Machine-learning estimates, not calculations

Task: estimate the ML-DFT-HSE06 result for a nearest-neighbor Cu_i–Fe_i pair in m-HfO2 (remark: shallow levels aren't counted).
Answer: transition level ε(2-/3-) measured down from the CBM 0.06 eV